Surrogate-model predictions

1. germanium, nearest-neighbour configuration of an extra Li atom between lattice sites and S occupying one Ge site: ML-estimated HSE06 binding energy for S_Ge(0) + Li_i(+1) + 2 e⁻ → S_Ge–Li_i(-1) 0.65 eV